compound, theory, remark, result
AgNbO3/BiGaO3 on SrGeO3(001), an ML model of a dielectric-dependent hybrid with spin–orbit coupling, this method failed a lab check, electron barrier from AgNbO3 into BiGaO3 1.2 eV
junction between PbTiO3 and BaTiO3 (substrate: KTa0.5Nb0.5O3(001)), an ML model of a dielectric-dependent hybrid with spin–orbit coupling, this method failed a lab check, electron barrier from PbTiO3 into BaTiO3 0.0 eV
KTaO3/CaZrO3 on NdGaO3(001), an ML model of a dielectric-dependent hybrid with spin–orbit coupling, this method failed a lab check, electron barrier from KTaO3 into CaZrO3 2.3 eV
junction between β-Ga1.25Al0.75O3 and β-AlGa0.5In0.5O3 (substrate: β-Al0.75Ga1.25O3(−201)), an ML model of a dielectric-dependent hybrid with spin–orbit coupling, this method failed a lab check, electron barrier from β-Al0.75Ga1.25O3 into β-AlIn0.5Ga0.5O3 -0.4 eV
junction between KSb0.75Ta0.25O3 and SrSnO3 (substrate: KTa0.75Sb0.25O3(001)), an ML model of a dielectric-dependent hybrid with spin–orbit coupling, this method failed a lab check, electron barrier from KTa0.25Sb0.75O3 into SrSnO3 1.4 eV
junction between β-Al1.25In0.25Ga0.5O3 and β-In0.5Al1.5O3 (substrate: β-In0.25Ga1.75O3(010)), an ML model of a dielectric-dependent hybrid with spin–orbit coupling, this method failed a lab check, electron barrier from β-Al1.25In0.25Ga0.5O3 into β-Al1.5In0.5O3 0.1 eV
junction between PbGe0.75Hf0.25O3 and BaTiO3 (substrate: LaAlO3(001)), an ML model of a dielectric-dependent hybrid with spin–orbit coupling, this method failed a lab check, electron barrier from PbHf0.25Ge0.75O3 into BaTiO3 -0.5 eV
junction between NaNbO3 and CaHf0.25Zr0.75O3 (substrate: AgNbO3(001)), an ML model of a dielectric-dependent hybrid with spin–orbit coupling, this method failed a lab check, electron barrier from NaNbO3 into CaZr0.75Hf0.25O3 2.6 eV